* Ba8Ta2In3I3O16 in P-1, (11-1) surface, from the bulk band edges: ML-DFT-r2SCAN IP 4.41 eV
* Sr3PbSeS3 in P4/nmm, #129, (111) surface, from the bulk band edges: ML-r²SCAN+rVV10 IP 4.02 eV
* AlTlSi6Ge9O32 in P-1, #2, (1-10) surface, from the bulk band edges: ML-DFT-HSE06 IP 8.31 eV
* SrSO3 in Pnma, (100) surface, from the bulk band edges: ML-DFT-r2SCAN IP 6.11 eV
* Al12O17 in Cmcm, #63, (023) surface, from the bulk band edges: ML-DFT-r2SCAN IP 4.97 eV
* Mg3MnH7 in P63/mmc, #194, (10-10) surface, from the bulk band edges: ML-DFT-r2SCAN IP 3.73 eV
* Ni2SnS4 in P4122, #91, (001) surface, from the bulk band edges: ML-DFT-r2SCAN IP 5.67 eV
* BaSn2P2 in R-3m, #166, (0001) surface, from the bulk band edges: ML-DFT-HSE06 IP 3.84 eV
* BaHgO3 in Immm, #71, (105) surface, from the bulk band edges: ML-DFT-HSE06 IP 5.86 eV
* SrRuF6 in P-1, #2, (01-1) surface, from the bulk band edges: ML-DFT-r2SCAN IP 6.98 eV
* Ga2S3 in R-3c, (10-11) surface, from the bulk band edges: ML-DFT-r2SCAN IP 6.84 eV
* SrAgP in P63/mmc, (10-10) surface, from the bulk band edges: ML-DFT-HSE06 IP 3.17 eV
* Mn(OH)F in P-1, #2, (010) surface, from the bulk band edges: ML-r²SCAN+U+rVV10 IP 4.90 eV
* CeAg3Cl7 in Cm, (31-3) surface, from the bulk band edges: ML-r²SCAN+rVV10 IP 6.80 eV
* Ag2Sc2SnS6 in C2/m, (001) surface, from the bulk band edges: ML-DFT-r2SCAN IP 4.65 eV
* ordered Na0.5Li0.5YS2 in Imma, #74, (011) surface, from the bulk band edges: ML-DFT-HSE06 IP 5.72 eV
* Ag2Mg2MoO6 in C2/m, #12, (13-1) surface, from the bulk band edges: ML-DFT-r2SCAN IP 5.77 eV
* TlLaS2 in R-3m, #166, (10-14) surface, from the bulk band edges: ML-r²SCAN+rVV10 IP 4.49 eV
* Sr3Ca3WO6F6 in R-3, #148, (01-15) surface, from the bulk band edges: ML-r²SCAN+rVV10 IP 6.28 eV
* NaAlTe2 in I4/mcm, #140, (102) surface, from the bulk band edges: ML-r²SCAN+rVV10 IP 5.01 eV
* B2P2O7F2 in P1, #1, (001) surface, from the bulk band edges: ML-DFT-r2SCAN IP 9.83 eV
* LiDySe2 in R-3m, #166, (0001) surface, from the bulk band edges: ML-DFT-HSE06 (remark: 4f levels left out) IP 4.81 eV
* Ba2LaSbO6 in R3, (02-21) surface, from the bulk band edges: ML-DFT-r2SCAN IP 4.83 eV
* C10H13O11Eu in P-1, #2, (111) surface, from the bulk band edges: ML-DFT-HSE06 IP 7.66 eV